Ti₂Si₃ (titanium silicide) [#63] was studied in ML-r2SCAN meta-GGA, where its stiffness matrix element C33 equals 275 GPa.
Within ML-r2SCAN meta-GGA, La3Ni7Al2 [R-3m] is found to have a stiffness matrix element C33 of 177 GPa.
Ba₃Co₂TaO₉ (barium cobalt tantalum oxide) [#2] was studied in ML-r²SCAN+U, where its stiffness matrix element C33 equals 229 GPa.
GePtTe [#29] was studied in ML-r2SCAN meta-GGA, where its stiffness matrix element C33 equals 243 GPa.
Within ML-r2SCAN meta-GGA, LaPtAg intermetallic [#189] is found to have a stiffness matrix element C33 of 131 GPa.
RhTe₂ (rhodium ditelluride) [#12] was studied in ML-r2SCAN meta-GGA, where its stiffness matrix element C33 equals 139 GPa.
O₅Rb₂Te₂ [#14] was studied in ML-r²SCAN+rVV10, where its stiffness matrix element C33 equals 49 GPa.
Zr2Nb4Pb [I4/mmm] was studied in ML-r2SCAN meta-GGA, where its stiffness matrix element C33 equals 177 GPa.
Within ML-r2SCAN meta-GGA, Ru₃CuAl₄ intermetallic [#139] is found to have a stiffness matrix element C33 of 337 GPa.
Within ML-r2SCAN meta-GGA, Pr2Zn7In [P-4m2] is found to have a stiffness matrix element C33 of 111 GPa.
Within ML-r²SCAN+rVV10, SrCa₂La₁₂Be₁₅ intermetallic [#139] is found to have a stiffness matrix element C33 of 57 GPa.
Within ML-r2SCAN meta-GGA, IrCuGa₂ intermetallic [#123] is found to have a stiffness matrix element C33 of 227 GPa.
Within ML-r2SCAN meta-GGA, Ru₅Si₃ (ruthenium silicide) [#65] is found to have a stiffness matrix element C33 of 442 GPa.
Mg₄Pt₂Ga₃ intermetallic [#12] was studied in ML-r2SCAN meta-GGA, where its stiffness matrix element C33 equals 134 GPa.
Within ML-r2SCAN meta-GGA, Ti₄AgSi₄ (titanium silver silicide) [#12] is found to have a stiffness matrix element C33 of 249 GPa.
Within ML-r2SCAN meta-GGA, La2Pt4Sb3Si [P-4m2] is found to have a stiffness matrix element C33 of 181 GPa.
Within ML-r2SCAN meta-GGA, ordered Al₀.₅Ga₀.₅ [#12] is found to have a stiffness matrix element C33 of 100 GPa.
Within ML-r2SCAN meta-GGA, B₄SiV₃ [#47] is found to have a stiffness matrix element C33 of 468 GPa.
La₂Mn₃Rh₉P₇ (lanthanum manganese rhodium phosphide) [#174] was studied in ML-r2SCAN meta-GGA, where its stiffness matrix element C33 equals 270 GPa.
Within ML-r2SCAN meta-GGA, K₂Ag₅In₄ intermetallic [#69] is found to have a stiffness matrix element C33 of 73 GPa.
Mo2Cu5Al5 [Amm2] was studied in ML-r2SCAN meta-GGA, where its stiffness matrix element C33 equals 271 GPa.
Within ML-r2SCAN meta-GGA, As₃Fe₁₂Ge₄SY₂ [#12] is found to have a stiffness matrix element C33 of 202 GPa.
Mn₃NbV₈ intermetallic [#160] was studied in ML-r2SCAN meta-GGA, where its stiffness matrix element C33 equals 240 GPa.
CoDy₂O₁₄Se₂Te₂ [#2] was studied in ML-r²SCAN+U, where its stiffness matrix element C33 equals 85 GPa.
InAsS4 [C2/m] was studied in ML-r²SCAN+rVV10, where its stiffness matrix element C33 equals 66 GPa.
Y₅Ni₆BiSb₁₄ (yttrium nickel bismuth antimonide) [#107] was studied in ML-r2SCAN meta-GGA, where its stiffness matrix element C33 equals 120 GPa.
Within ML-r2SCAN meta-GGA, LaAgSnAl₄ intermetallic [#123] is found to have a stiffness matrix element C33 of 124 GPa.
Cu2IrO5 [Pnna] was studied in ML-r2SCAN meta-GGA, where its stiffness matrix element C33 equals 201 GPa.
TiZrGe2 [Pmc21] was studied in ML-r2SCAN meta-GGA, where its stiffness matrix element C33 equals 221 GPa.
Within ML-r2SCAN meta-GGA, FeBBi [P4/nmm] is found to have a stiffness matrix element C33 of 55 GPa.
Within ML-r2SCAN meta-GGA, LaCoCuSb₂ (lanthanum cobalt copper antimonide) [#129] is found to have a stiffness matrix element C33 of 145 GPa.
Within ML-r2SCAN meta-GGA, Y₆RuGe₂ (yttrium ruthenium germanide) [#189] is found to have a stiffness matrix element C33 of 96 GPa.